Estimates only: a machine-learned model predicted what each named method would give, and no value below is a calculation or measurement. Some random noise has been added.

Turning to an interstitial Sc atom at the junction of VIr3 and Si(111) (remark: an idealized interface), the surrogate r2SCAN dopant segregation energy (positive if the dopant prefers the semiconductor interior to every interface site) amounts to about -3.20 eV.
We consider N at a site normally held by Si at the junction of La and Si(001) (remark: an idealized interface), for which the surrogate r2SCAN segregation energy (best interface site versus semiconductor bulk, negative values favour pile-up) is -4.0 eV.
The surrogate r2SCAN functional places the segregation energy (dopant energy at the best interface site minus that inside the semiconductor) for substitutional S sitting between the NiGe (MnP type) film and the Si(110) surface (remark: an idealized interface) at -2.3 eV.
The entry for one Na atom in an interstitial position at the boundary between Si(001) and a film of Nb3Sn (remark: an idealized interface) records the surrogate r2SCAN interface segregation energy (lowest-energy interface site minus semiconductor bulk site) as -1.7 eV.
The surrogate r2SCAN number for the segregation energy per dopant atom of amorphous Si0.6Ca0.4O1.16N0.29 on SiGe(001) with Sb substituting for Si at the interface (remark: an idealized interface; a learned potential made the glass) is -0.1 eV.
In surrogate r2SCAN, the interfacial segregation energy (energy at the preferred interface site, taking the semiconductor interior as zero) associated with the Mn interstitial placed at the Be (hcp)-on-SiGe(001) interface (remark: an idealized interface) is -2.6 eV.
Based on surrogate r2SCAN, the dopant segregation energy (best interface site relative to the semiconductor interior, negative if the interface is preferred) for the Mn interstitial at the buried interface of WGe2-covered Si(001) (remark: an idealized interface) is estimated at -1.75 eV.
For reference, the surrogate r2SCAN segregation energy (final minus initial energy as the dopant leaves the semiconductor interior for the best interface site) for one In atom in place of a host Ge atom at the junction of CoSi (FeSi type) and Ge(001) (remark: an idealized interface) is -1.19 eV.
In the case of P at a site normally held by Si at the plane of contact between PdGa (relaxed from COD 8103055) and Si(001) (remark: an idealized interface), the segregation energy (negative when the best interface site is more stable than a site inside the semiconductor) from surrogate r2SCAN is about -0.3 eV.
With exchange and correlation described by surrogate r2SCAN, the interface segregation energy (referenced to the dopant inside the semiconductor, negative if the best interface site attracts it) for the TiN/Si(110) heterointerface hosting one Ru atom in an interstitial position (remark: an idealized interface) is -2.7 eV.
The surrogate r2SCAN result for the interface segregation energy of Bi on a host lattice site at the boundary between Si(001) and a film of amorphous Ga2O3 (remark: an idealized interface; a learned potential made the glass) is -0.42 eV.
Question: For PdSn4 on Si(110) with substitutional C on the Si site at the interface (remark: an idealized interface), what is the bulk-to-interface segregation energy in surrogate r2SCAN? Answer: about -0.76 eV.
Modelling the Hf_i defect at the interface that Ge(111) forms with Mo (bcc) (remark: an idealized interface) with surrogate r2SCAN, one finds that the segregation energy (final minus initial energy as the dopant leaves the semiconductor interior for the best interface site) is -3.3 eV.
